Surrogate-model predictions

According to ML-r2SCAN+rVV10, hexagonal YGa2(0001) on a cubic CoAl(100) substrate has a work of separation of 4.7 J/m².

According to ML-r2SCAN+rVV10, I41/amd Mo2N(100) on P4/mmm Sr2Nb5O9(001) has a work of separation of 2.7 J/m².

According to ML-r2SCAN+rVV10, CoAl(110)/ruthenium diboride-type OsB2(110) (remark: this method has passed no lab check, and failed one on pairs that react) has a work of separation of 4.1 J/m².

At the ML-r2SCAN+rVV10 level, CsCl-type TmTl(100) on a cubic Nb3Sn(100) substrate shows a work of separation of 3.1 J/m².

At the ML-r2SCAN+rVV10 level, cubic RhSi(100) on a trigonal PtSe2(0001) substrate shows a work of separation of 1 J/m².

At the ML-r2SCAN+rVV10 level, orthorhombic TiGe2(010) on a bcc Li(111) substrate shows a work of separation of 1.9 J/m².

At the ML-r2SCAN+rVV10 level, tetragonal TiAl3(112) on a rhombohedral KBrO3(11-20) substrate (remark: this method failed a lab check: work of separation) shows a work of separation of 5.2 J/m².

At the ML-r2SCAN+rVV10 level, hexagonal Tc(10-10) on a tetragonal Mo5Ge3(110) substrate shows a work of separation of 4.4 J/m².

According to ML-r2SCAN+rVV10, cubic FeNi3(110) on a tetragonal SnO2(110) substrate (remark: this method failed a lab check: work of separation) has a work of separation of 1.9 J/m².

At the ML-r2SCAN+rVV10 level, cubic HfN(100) on a hexagonal BeO(11-20) substrate (remark: this method failed a lab check: work of separation) shows a work of separation of 2.6 J/m².

At the ML-r2SCAN+rVV10 level, hexagonal MgB2(10-10) on a tetragonal CuInSe2(110) substrate (remark: this method failed a lab check: work of separation) shows a work of separation of 1.5 J/m².

According to ML-r2SCAN+rVV10, L10 NbIr(101) on an orthorhombic ScAlO3(100) substrate (remark: this method failed a lab check: work of separation) has a work of separation of 2.3 J/m².

According to ML-r2SCAN+rVV10, CsCl-type TmTl(110) on a cubic GaP(110) substrate (remark: this method failed a lab check: work of separation) has a work of separation of 1.9 J/m².

At the ML-r2SCAN+rVV10 level, hexagonal Zn(0001) on a tetragonal Hf3Si2(110) substrate shows a work of separation of 3.1 J/m².

According to ML-r2SCAN+rVV10, cubic Pd3Sn(100) on a tetragonal Zr3Te(100) substrate has a work of separation of 3.6 J/m².

According to ML-r2SCAN+rVV10, tetragonal CdZnTe2(112) [zincblende (110)] on a chalcopyrite CuAlTe2(001) substrate has a work of separation of 0.4 J/m².

According to ML-r2SCAN+rVV10, cubic LaNi2(111) on a rhombohedral Pt2Te3(0001) substrate has a work of separation of 1.6 J/m².

According to ML-r2SCAN+rVV10, B2 HoRh(111) on a cubic Cs2PtCl6(111) substrate (remark: this method failed a lab check: work of separation) has a work of separation of 1.4 J/m².

At the ML-r2SCAN+rVV10 level, Pd(111)/bismite-type Bi2O3(010) (remark: this method failed a lab check: a work of adhesion's change between two substrates) shows a work of separation of 1 J/m².

At the ML-r2SCAN+rVV10 level, B2 HoRh(110) on a NaCl-type LaBi(100) substrate shows a work of separation of 1.6 J/m².

At the ML-r2SCAN+rVV10 level, hexagonal NbN(10-10) on a hexagonal Zr3Al3C5(0001) substrate shows a work of separation of 3.3 J/m².

According to ML-r2SCAN+rVV10, orthorhombic Ag2SiO3(001) on an orthorhombic AlTaO4(010) substrate has a work of separation of 1.3 J/m².

At the ML-r2SCAN+rVV10 level, R-3 SbI3(01-12) on I-42d CuInSe2(101) shows a work of separation of 0.3 J/m².

According to ML-r2SCAN+rVV10, tetragonal Nb5Te4(100) on an orthorhombic Sc2Te3(001) substrate (remark: this method failed a lab check: work of separation) has a work of separation of 0.3 J/m².